Surrogate-model predictions

We ran surrogate r2SCAN+rVV10 on a LaH2(111)/NiGe(011) stack and found that its work of separation is 2.03 J/m2.
We ran surrogate r2SCAN+rVV10 on P-6m2 WN(0001) on F-43m AlSb(111)A (remark: this method failed a lab check: work of separation) and found that its work of separation is 3.14 J/m2.
When a TmTl(110)/Gd3GaO6(110) stack is calculated with surrogate r2SCAN+rVV10 (remark: this method failed a lab check: work of separation), the work of separation is 1.67 J/m2.
When Pnma NiGe(001) on Pbcn Mo2C(010) is calculated with surrogate r2SCAN+rVV10, the work of separation is 3.43 J/m2.
When a HoTl(111)/PdCoO2(0001) stack is calculated with surrogate r2SCAN+rVV10, the work of separation is 4.63 J/m2.
When a LaCu2(0001)/ScGe(001) stack is calculated with surrogate r2SCAN+rVV10, the work of separation is 2.38 J/m2.
We ran surrogate r2SCAN+rVV10 on a tetragonal YSi2(001)/SrNbO3(100) stack and found that its work of separation is 1.83 J/m2.
When a TmIn3(110)/KZnF3(110) stack is calculated with surrogate r2SCAN+rVV10 (remark: this method failed a lab check: work of separation), the work of separation is 1.31 J/m2.
When I4/mmm TiH2(101) on F-43m AlSb(100) is calculated with surrogate r2SCAN+rVV10 (remark: this method failed a lab check: work of separation), the work of separation is 1.09 J/m2.
We ran surrogate r2SCAN+rVV10 on a Cr(100)/Y3Ge4(001) stack and found that its work of separation is 2.44 J/m2.
We ran surrogate r2SCAN+rVV10 on a Fe(110)/Ag3Sn(001) stack and found that its work of separation is 2.67 J/m2.
We ran surrogate r2SCAN+rVV10 on a Ru2Si(010)/Zr5Te4(110) stack and found that its work of separation is 2.04 J/m2.
When a Ti2O3(01-12)/fcc Co(110) stack is calculated with surrogate r2SCAN+rVV10, the work of separation is 2.99 J/m2.
We ran surrogate r2SCAN+rVV10 on a film of CoAl(110) on Y2O3(110) (remark: this method failed a lab check: a work of adhesion's change between two substrates) and found that its work of separation is 1.78 J/m2.
We ran surrogate r2SCAN+rVV10 on an YGe3(010)/RbErS2(10-11) stack (remark: this method failed a lab check: work of separation) and found that its work of separation is 1.12 J/m2.
When a LaCu2(10-10)/Ta2B(101) stack is calculated with surrogate r2SCAN+rVV10, the work of separation is 4.04 J/m2.